Estimates for ideal, clean interfaces

[ML-r2SCAN+rVV10] Rh(001) on BaO-ended BaTiO3(001) (cubic perovskite structure) (remark: this method failed a lab check: a work of adhesion's change between two substrates): work of separation = 0.9 J/m²
[ML-r2SCAN+rVV10] I4/mcm Ta2Ni(110)/Pm-3m SmRh(111): work of separation = 4.5 J/m²